Values estimated by a neural network for real and hypothetical materials

ML-DFT-r2SCAN gives F$_{4}$Li$_{2}$Zn(1 0 1) surface [Imma] an ionization potential of 6.79 eV.
ML-DFT-r2SCAN predicts that CrNiO$_{3}$(0001) surface [R$\bar{3}$] has an ionization potential of 4.74 eV.
ML-DFT-r2SCAN predicts that the (10$\bar{1}$4) face of silver hexafluorotantalate (AgTaF$_{6}$) [P3$_{1}$21] has an ionization potential of 7.88 eV.
ML-DFT-r2SCAN gives In$_{6}$O$_{12}$W(0001) surface [R$\bar{3}$] an ionization potential of 7.18 eV.
ML-DFT-r2SCAN gives Cd$_{3}$CuInS$_{5}$(1 0 0) surface [C2] an ionization potential of 5.26 eV.
ML-DFT-r2SCAN gives AcAl$_{3}$EuO$_{7}$(1 0 0) surface [P2$_{1}$] an ionization potential of 1.92 eV.
ML-r²SCAN+U+rVV10 predicts that Br$_{6}$MnSbTl(0001) surface [P312] has an ionization potential of 6.03 eV.
ML-r²SCAN+rVV10 predicts that AlIn$_{2}$N$_{3}$(1 0 0) surface [Cmc2$_{1}$] has an ionization potential of 5.46 eV.
ML-r²SCAN+rVV10 predicts that the (11-20) surface of CaSi4O9 [P-6c2] has an ionization potential of 7.20 eV.
ML-r²SCAN+rVV10 gives HfS$_{5}$SnSr(1 0 1) surface [P2$_{1}$2$_{1}$2$_{1}$] an ionization potential of 5.79 eV.
ML-r²SCAN+rVV10 predicts that GeIn$_{2}$Se$_{4}$(1 0 0) surface [C2/m] has an ionization potential of 5.11 eV.
ML-DFT-r2SCAN gives HSi(0 0 1) surface [C2/m] an ionization potential of 5.17 eV.
ML-r²SCAN+rVV10 predicts that the (100) surface plane of Ag₂CuTaTe₄ [P4̄2m] has an ionization potential of 4.40 eV.
ML-DFT-r2SCAN predicts that the (10-10) surface of Sc2BP3O12 [P63/m] has an ionization potential of 8.04 eV.
ML-r²SCAN+rVV10 predicts that HfO$_{3}$Pd(0001) surface [R$\bar{3}$] has an ionization potential of 5.39 eV.
ML-r²SCAN+rVV10 gives CdGeLi$_{2}$Se$_{4}$(0 1 0) surface [Pmn2$_{1}$] an ionization potential of 5.87 eV.
ML-r²SCAN+rVV10 predicts that CaHgTe$_{2}$(1 1 0) surface [I$\bar{4}$2d] has an ionization potential of 5.60 eV.
ML-r²SCAN+rVV10 gives the (001) surface of K2CuSb [Cmcm] an ionization potential of 2.53 eV.
ML-DFT-r2SCAN gives the (001) surface of CaCu2SiSe4 [I-42m] an ionization potential of 5.31 eV.
ML-r²SCAN+U gives AgO$_{6}$PuSr$_{2}$(0 0 1) surface [C2/m] an ionization potential of 4.66 eV.
ML-r²SCAN+rVV10 predicts that the (111) surface of Cd2As3P [C2] has an ionization potential of 4.91 eV.
ML-DFT-r2SCAN gives Al$_{2}$Bi$_{4}$O$_{9}$(1 0 0) surface [C2/c] an ionization potential of 5.09 eV.
ML-r²SCAN+rVV10 predicts that the (0 1 0) face of scandium thiophosphate (ScPS$_{4}$) [Cmc2$_{1}$] has an ionization potential of 6.49 eV.
ML-DFT-r2SCAN predicts that the (001) surface of Hg2Zr7O16 [P21212] has an ionization potential of 7.04 eV.